Estimated by a model fitted to DFT

rhenium(10-11)/vanadium aluminum carbide (0001) by ML-predicted r²SCAN+rVV10 -> work per unit area to separate the interface into two free surfaces 6.42 J m⁻²
LuPd(100)/LaZn(100) by ML-predicted r²SCAN+rVV10 -> work per unit area to separate the interface into two free surfaces 2.63 J m⁻²
iridium(001) on magnesium carbonate (10−14) by ML-predicted r²SCAN+rVV10 (remark: this method failed a lab check: a work of adhesion's change between two substrates) -> reversible work per unit area to separate the interface into two free surfaces 0.65 J m⁻²
P63/mmc Pm(0001) on Fm-3m NiSi2(111) by ML-predicted r²SCAN+rVV10 -> work per unit area to separate the interface into two free surfaces 3.57 J m⁻²
manganese titanate (0001)/barium fluoride (111) by ML-predicted r²SCAN+rVV10 -> work per unit area to separate the interface into two free surfaces 0.79 J m⁻²
iron(110)/CuAl(10-1) by ML-predicted r²SCAN+rVV10 -> work per unit area to separate the interface into two free surfaces 3.37 J m⁻²
rubidium hexachlorotellurate (100)/antimony telluride (0001) by ML-predicted r²SCAN+rVV10 -> work per unit area to separate the interface into two free surfaces 0.15 J m⁻²
F-43m ZnTe(100) on Immm Na2PtO2(001) by ML-predicted r²SCAN+rVV10 -> work per unit area to separate the interface into two free surfaces 0.65 J m⁻²
Fm-3m Co(100) on P-3m1 SnS2(0001) by ML-predicted r²SCAN+rVV10 (remark: this method failed a lab check: work of separation) -> work per unit area to separate the interface into two free surfaces 2.51 J m⁻²
NbIr3(111)/sodium bismuthate (0001) by ML-predicted r²SCAN+rVV10 (remark: this method failed a lab check: work of separation) -> work per unit area to separate the interface into two free surfaces 3.97 J m⁻²
zirconium ditelluride (0001)/SrNiF6(11-20) by ML-predicted r²SCAN+rVV10 (remark: this method failed a lab check: work of separation) -> work per unit area to separate the interface into two free surfaces 0.45 J m⁻²
titanium monosilicide (110)/tin selenide (111) (Cmcm) by ML-predicted r²SCAN+rVV10 (remark: this method failed a lab check: work of separation) -> work per unit area to separate the interface into two free surfaces 1.4 J m⁻²
Ti6Ge5(010)/HfW2(110) by ML-predicted r²SCAN+rVV10 -> work per unit area to separate the interface into two free surfaces 4.97 J m⁻²
MgAl2Se4(0001)/neodymium oxide (01-11) by ML-predicted r²SCAN+rVV10 -> work per unit area to separate the interface into two free surfaces 0.36 J m⁻²
dimolybdenum nitride (100)/strontium nitride bromide (10-14) by ML-predicted r²SCAN+rVV10 (remark: this method failed a lab check: work of separation) -> work per unit area to separate the interface into two free surfaces 1.26 J m⁻²
Ba2Nb5O9(001)/YbHg(100) by ML-predicted r²SCAN+rVV10 -> work per unit area to separate the interface into two free surfaces 1.95 J m⁻²
I4/mcm W2B(001) on P-43m Cu3TaS4(110) by ML-predicted r²SCAN+rVV10 (remark: this method failed a lab check: work of separation) -> work per unit area to separate the interface into two free surfaces 2.38 J m⁻²
Ti2GaN(10-11)/AlTi4N3(0001) by ML-predicted r²SCAN+rVV10 -> work per unit area to separate the interface into two free surfaces 4.19 J m⁻²
dysprosium(10-10)/tungsten mononitride (0001) by ML-predicted r²SCAN+rVV10 -> work per unit area to separate the interface into two free surfaces 4.97 J m⁻²
pentaniobium trisilicide (100)/niobium phosphide (001) by ML-predicted r²SCAN+rVV10 -> work per unit area to separate the interface into two free surfaces 4.34 J m⁻²
Pt5Se4(001)/yttrium disilicate (110) by ML-predicted r²SCAN+rVV10 (remark: this method failed a lab check: work of separation) -> work per unit area to separate the interface into two free surfaces 0.58 J m⁻²
P43212 Cu2S(101) on F-43m AgI(110) by ML-predicted r²SCAN+rVV10 -> work per unit area to separate the interface into two free surfaces 0.32 J m⁻²
MgCu2(111)/lanthanum copper oxyselenide (101) by ML-predicted r²SCAN+rVV10 (remark: this method failed a lab check: work of separation) -> work per unit area to separate the interface into two free surfaces 1.38 J m⁻²
perovskite calcium stannate (010)/iron diarsenide (010) by ML-predicted r²SCAN+rVV10 -> work per unit area to separate the interface into two free surfaces 1.44 J m⁻²
Im-3m W(100) on R-3m RbLaO2(0001) by ML-predicted r²SCAN+rVV10 (remark: this method failed a lab check: work of separation) -> work per unit area to separate the interface into two free surfaces 0.35 J m⁻²
YMg(110)/sodium chloride (100) by ML-predicted r²SCAN+rVV10 (remark: this method failed a lab check: work of separation) -> work per unit area to separate the interface into two free surfaces 0.26 J m⁻²
nickel monoaluminide (110) on strontium molybdate(IV) (110) by ML-predicted r²SCAN+rVV10 (remark: this method has passed no lab check, and failed one on pairs that react) -> reversible work per unit area to separate the interface into two free surfaces 1.49 J m⁻²
iron platinum (001)/nickel(II) sulfide (02-21) by ML-predicted r²SCAN+rVV10 -> work per unit area to separate the interface into two free surfaces 3.4 J m⁻²
IrGe(011)/rhodium(100) by ML-predicted r²SCAN+rVV10 -> work per unit area to separate the interface into two free surfaces 3.64 J m⁻²
I4/mmm Pt2Si(101) on P21/m ZrTe3(10-1) by ML-predicted r²SCAN+rVV10 -> work per unit area to separate the interface into two free surfaces 1.26 J m⁻²
P63/mmc Co(0001) on F-43m TmNiSb(100) by ML-predicted r²SCAN+rVV10 (remark: this method failed a lab check: work of separation) -> work per unit area to separate the interface into two free surfaces 2.6 J m⁻²
LaRh(010)/Cu2HgSiS4(010) by ML-predicted r²SCAN+rVV10 (remark: this method failed a lab check: work of separation) -> work per unit area to separate the interface into two free surfaces 1.35 J m⁻²